Estimates for ideal, clean interfaces

trigonal Ta2C(01-11)/rhombohedral HgIn(10-14) stack; surrogate r2SCAN+rVV10; ideal work of separation (W_sep): 2.1 J m⁻²
Pm-3m Sc3InN(110) on Cmce P(010); surrogate r2SCAN+rVV10 (remark: this method failed a lab check: work of separation); ideal work of separation (W_sep): 1.7 J m⁻²
cubic Cs2PtCl6(111)/orthorhombic Ag3PS4(100) stack; surrogate r2SCAN+rVV10; ideal work of separation (W_sep): 0.3 J m⁻²
tetragonal MnAl(201)/orthorhombic TiGe2(010) stack; surrogate r2SCAN+rVV10; ideal work of separation (W_sep): 2.6 J m⁻²
cubic ScPdSb(100)/cubic PbSe(100) stack; surrogate r2SCAN+rVV10; ideal work of separation (W_sep): 1.4 J m⁻²
hexagonal Dy(10-10)/anti-Ruddlesden-Popper Ca4P2O(001) stack; surrogate r2SCAN+rVV10 (remark: this method failed a lab check: work of separation); ideal work of separation (W_sep): 1.2 J m⁻²
tetragonal TaAs(103)/cubic LaMg(110) stack; surrogate r2SCAN+rVV10; ideal work of separation (W_sep): 2.3 J m⁻²
P-3m1 HfTe2(0001) on Pm-3n V3Sn(100); surrogate r2SCAN+rVV10; ideal work of separation (W_sep): 1.3 J m⁻²
cubic Cu3NbSe4(110)/cubic ZnSe(110) stack; surrogate r2SCAN+rVV10; ideal work of separation (W_sep): 0.7 J m⁻²
rhombohedral Sr2NBr(10-14)/tetragonal Th2N2Te(103) stack; surrogate r2SCAN+rVV10; ideal work of separation (W_sep): 1.1 J m⁻²
1T'-MoTe2(001)/cubic TaC(100) stack; surrogate r2SCAN+rVV10; ideal work of separation (W_sep): 1 J m⁻²
SnSe(100) (Pnma)/tetragonal AlInP2(100) [zincblende (110)] stack; surrogate r2SCAN+rVV10; ideal work of separation (W_sep): 0.5 J m⁻²
Cmcm Pd3Te2(110) on F-43m ZnSe(111)B; surrogate r2SCAN+rVV10 (remark: this method failed a lab check: work of separation); ideal work of separation (W_sep): 1.1 J m⁻²
cubic Th3P4(110)/cubic SnF3(110) stack; surrogate r2SCAN+rVV10; ideal work of separation (W_sep): 2.2 J m⁻²
Fm-3m Ni(100) on Pbca ZnSb(100); surrogate r2SCAN+rVV10 (remark: this method failed a lab check: work of separation); ideal work of separation (W_sep): 2.8 J m⁻²
trigonal AgScSe2(10-12)/orthorhombic AlGaN2(100) [wurtzite (11-20)] stack; surrogate r2SCAN+rVV10; ideal work of separation (W_sep): 1.2 J m⁻²
Mg(0001) on SnO2(101) (rutile structure); surrogate r2SCAN+rVV10 (remark: this method failed a lab check: a work of adhesion's change between two substrates); separation work: 5.2 J m⁻²
fcc Al(110)/HfO2(010) (Pbca) stack; surrogate r2SCAN+rVV10 (remark: this method failed a lab check: work of separation); ideal work of separation (W_sep): 1.6 J m⁻²
orthorhombic antiperovskite Ba3GeO(010)/tetragonal Ba4Sb2O(001) stack; surrogate r2SCAN+rVV10; ideal work of separation (W_sep): 0.8 J m⁻²
hexagonal ZrNi3(10-11)/hexagonal Ru(10-10) stack; surrogate r2SCAN+rVV10; ideal work of separation (W_sep): 5 J m⁻²
cubic NaF(100)/orthorhombic BiVO4(010) stack; surrogate r2SCAN+rVV10; ideal work of separation (W_sep): 0.3 J m⁻²
P63/mmc Sc2O2S(0001) on I41/amd TaBO4(100); surrogate r2SCAN+rVV10; ideal work of separation (W_sep): 1.3 J m⁻²
cubic LaMg(110)/fcc Au(110) stack; surrogate r2SCAN+rVV10; ideal work of separation (W_sep): 3.2 J m⁻²
fcc Cu(110)/trigonal MgBe2N2(0001) stack; surrogate r2SCAN+rVV10 (remark: this method failed a lab check: work of separation); ideal work of separation (W_sep): 1.5 J m⁻²